ML estimates for possibly hypothetical materials (not calculations).

compound & symmetry & functional & small-sphere absorption in water over the 400–700 nm range [μm²/μm³] \\
\hline
Sr12ScGa3N2O2 & Pc & ML-r2SCAN+rVV10 & 23.9 \\
UFe3C2 & P6/mmm & ML-DFT (r2SCAN) & 13.1 \\
La2Rh4PtSn3 & P-4m2 & ML-DFT (r2SCAN) & 18.5 \\
Sr6Ag5Au & Cmmm & ML-DFT (r2SCAN) & 30.2 \\
Zr3Sc2Tl2Sn4Se3 & P63/mmc & ML-DFT (r2SCAN) & 14.4 \\
Tc6Ni16Si7 & Fm-3m & ML-DFT (r2SCAN) & 13.6 \\
MgNiB4 & Cmmm & ML-DFT (r2SCAN) & 14.8 \\
PtP & R-3m & ML-r2SCAN+rVV10 & 16.1 \\
CoMnRuAl & F-43m & ML-DFT (r2SCAN) & 10.2 \\
Nd2SnB2 & I4/mmm & ML-DFT (r2SCAN) & 15.8 \\
Y3Mg11Pd10 & C2/m & ML-DFT (r2SCAN) & 27.7 \\
BaAu6Zn6 & Immm & ML-DFT (r2SCAN) & 16.3 \\
MgZr & P4/nmm & ML-DFT (r2SCAN) & 12.3 \\
CoZn4Ga & C2/c & ML-DFT (r2SCAN) & 8.60 \\
Ag3Pd3Ru4Au8 & C222 & ML-DFT (r2SCAN) & 14.6 \\
Ba2EuSi4Pd2Pt4 & Imma & ML-DFT (r2SCAN) & 21.4 \\